Machine-learning estimates, not calculations

compound & theory & remark & work of separation (WoS) [J/m2] \\
\hline
MgTe(101̄0) covered by Ti₆O(0001) & ML-r2SCAN+rVV10 & this method failed a lab check: work of separation & 1.61 \\
In₆S₇(001) covered by Li₂PdO₂(001) & ML-r2SCAN+rVV10 & - & 0.63 \\
Pmc21 AlInN2(010) [wurtzite (10-10)] on Fddd BaAu2P4(001) & ML-r2SCAN+rVV10 & - & 1.71 \\
RuO₂(100) covered by V₃B₂(100) & ML-r2SCAN+rVV10 & - & 5.48 \\